At the ML-DFT (r2SCAN) level, tetragonal Mg4Zr9Ag8Rh2 (I4/m, #87) shows a plasma frequency along the direction where it is lowest of 1.84 eV.
At the ML-DFT (r2SCAN) level, hexagonal Y6In2Ga (P-62m, #189) shows a plasma frequency along the direction where it is lowest of 1.19 eV.
According to ML-DFT (r2SCAN), trigonal Au2Zn3 (P-3m1, #164) has a plasma frequency along the direction where it is lowest of 7.11 eV.
At the ML-DFT (r2SCAN) level, rhombohedral Nb2Ge (R-3m, #166) shows a plasma frequency along the direction where it is lowest of 3.34 eV.